Estimated by a model fitted to DFT

Be(0001) on a Si-terminated RuSi(111) substrate was studied in surrogate r2SCAN+rVV10 (remark: this method has passed no lab check, and failed one on pairs that react), where its interfacial cleavage energy equals 2.65 J/m^2.
Within surrogate r2SCAN+rVV10, V8N(110) (P42/mnm) on top of AlAs(110) (F-43m) (remark: this method failed a lab check: work of separation) is found to have a work of separation (WoS) of 2.65 J/m^2.
Within surrogate r2SCAN+rVV10, Y3Ge5(010) (Fdd2) on top of Cr2AlC(0001) (P63/mmc) is found to have a work of separation (WoS) of 3.33 J/m^2.
ZrSi(001) (Cmcm) on top of Mo5Ge3(101) (I4/mcm) was studied in surrogate r2SCAN+rVV10, where its work of separation (WoS) equals 4.12 J/m^2.